Estimates for ideal, clean interfaces

crystal	theory	remark	work of separation [J/m²]
film of tetragonal V3B2(100) on tetragonal KrF2(101)	estimated r2SCAN+rVV10	this method failed a lab check: work of separation	6.02
film of hexagonal Co(0001) on C40 NbGe2(10-10)	estimated r2SCAN+rVV10	-	3.29
P6/mmm TiB2(10-11) on Fm-3m LiF(100)	estimated r2SCAN+rVV10	this method failed a lab check: work of separation	0.72
film of L21 Co2FeAl(100) on cubic CdTe(100)	estimated r2SCAN+rVV10	this method failed a lab check: work of separation	2